Q: What does ML-r2SCAN+rVV10 give for non-crystalline B2O3–La2O3–P2O5 (49 mol% B2O3, 31 mol% La2O3, 20 mol% P2O5) (remark: a learned potential made the glass)?
A: The formation energy per atom is -2.98 eV atom⁻¹.

Task: estimate the ML-DFT (r2SCAN) result for Ba2Sr4Ti13Ge2Ir2O42 in P21/c (remark: without LO-TO splitting).
Answer: highest optical phonon frequency at Γ 880 cm-1

Q: What does ML-r2SCAN+rVV10 give for a (11-20)-oriented surface of phosphorus sesquisulfide in R3m, No. 160 (from the bulk band edges)?
A: The ionization potential is 6.19 eV.

Q: What does ML-DFT (r2SCAN) give for Th3AsO in Cmcm, No. 63?
A: The incompressibility is 108 GPa.